Rough figures, taken from calculations and perturbed at random

crystal  space group  system  method  remark  binding energy (positive if they attract) (between neutral defects) [eV]
monoclinic HfO2  P21/c  C on O's site next to N on O's site  approximate HSE06  a level of C_O–N_O may be missing  3.3